ML estimates for materials that may not exist.

ML-r²SCAN gives AlGaAs2(001) with a Nb3Pt overlayer an interfacial energy per unit area (γ_int) of 0.8 J m⁻².

ML-r²SCAN predicts that Ga2AsP(001) with a Zr3Au overlayer has an interfacial energy per unit area (γ_int) of -0.7 J m⁻².

ML-r²SCAN gives Si(110) with a PtSb overlayer, with Ge segregated at the interface an interfacial energy per unit area (γ_int) of 0.1 J m⁻².

ML-r²SCAN gives AlGaSb2(001) with a RhSn overlayer an interfacial energy per unit area (γ_int) of 0.5 J m⁻².